Rough figures, taken from calculations and perturbed at random.

For a system consisting of HfO2(010) (Pbca) on top of Ta3N5(110), the approximate r2SCAN+rVV10 with HSE06 band edges conduction-band offset (HfO2 minus Ta3N5) is about 0.82 eV.
In this work, the interfacial segregation energy relative to bulk Al0.25Ga0.75As for the Si-for-Al or Si-for-Ga substitution at the heterointerface of Al0.25Ga0.75As on (001)-oriented GaAs (1.56×10¹⁴ cm⁻²) at the approximate HSE06 level is -0.1 eV.
For the metastable (0/-1) thermodynamic transition level below the conduction band edge of a substitutional beryllium impurity at the boron site neighboring a hydrogen interstitial defect (Be_B–H_i) in h-BN (P6_3/mmc, No. 194), approximate HSE06 yields about 0.57 eV.
In the approximate r2SCAN+rVV10 with HSE06 band edges description of a vertical ZrNBr/WS2 heterostructure of monolayers (remark: this method failed a lab check: barrier for holes), the valence-band offset (WS2 minus ZrNBr) is 1.37 eV.
Entry for gallium-vacancy-assisted migration of gallium-site scandium in GaP (-3 charge state): approximate HSE06 3D migration barrier = about 2.90 eV.
Our approximate HSE06 estimate of the migration barrier along [0 0 1] for diffusion of interstitial chromium in corundum Al2O3 (+3 charge state, unpaired electrons: 3) (remark: 1 of the search's elastic bands or relaxations gave no result, which could hide a lower path) is 3.2 eV.
This section concerns a substitutional carbon impurity at the oxygen site neighboring a substitutional gallium impurity at the hafnium site (CO–GaHf) in monoclinic HfZrO4 (Pc, No. 7, atomically ordered alloy), whose metastable (+1/0) thermodynamic transition level above the valence band edge in approximate HSE06 is about 3.85 eV.
Within the approximate r²SCAN approximation, the association energy (> 0 is attractive) for Hf_Al^+1 + V_Al^+1 -> (Hf_Al–V_Al)^+2 for Hf on Al's site next to a vacancy of Al in alpha-Al2O3 (R-3c) (remark: the host may rearrange around v_Al(+1); v_Al can rearrange into a lower defect) takes the value about 0.07 eV.
The value we adopt for the approximate r2SCAN+rVV10 with HSE06 band edges conduction-band offset (AgInTe2 minus SnTe) of AgInTe2(110) on top of SnTe(110) is -0.1 eV.
Approximate r2SCAN+rVV10 with HSE06 band edges | Cu3Sn(100)/CaCd2Sb2(0001) (remark: this method failed a lab check: a barrier's change between two metals on one substrate) | EF − Ev at the interface | about -0.50 eV
With the approximate r2SCAN+rVV10 with HSE06 band edges functional, the valence-band offset (FeS2 minus BaWO4) for Pa-3 FeS2(100) on I41/a BaWO4(001) works out to about 2.4 eV.
In the case of a substitutional nitrogen impurity at the oxygen site neighboring a substitutional nitrogen impurity at the oxygen site (NO–NO) in rhombohedral perovskite LaAlO3, the energy of the lowest-lying structure found with net charge -2 and pair distance 4.93 Å, referenced to the closest pair from approximate r²SCAN is -0.08 eV.
The approximate HSE06 + SOC prediction for the conduction-band offset (In0.1875Ga0.8125N minus In0.0625Al0.9375N) of the interface of InAlN (In content 6.25%) with InGaN (In content 18.75%) (substrate: GaN(0001)) is about -1.4 eV.
In the approximate r²SCAN description of C migration by the interstitial mechanism in Rh (Fm-3m, fcc), the 3D migration barrier is 1.8 eV.
Evaluating the (-2/-3) thermodynamic transition level above the valence band edge for a substitutional silicon impurity at the hafnium site neighboring an oxygen vacancy (SiHf–VO) in polar orthorhombic HfO2 (Pca2_1, No. 29) with approximate PBE0 gives 5.58 eV.
